{"compound": "Zr55Ni17P24Ti4 glass", "method": "ML-r2SCAN", "remark": "a learned potential made the glass; the modulus is about 15% above a fully relaxed glass's", "E-modulus [GPa]": 121}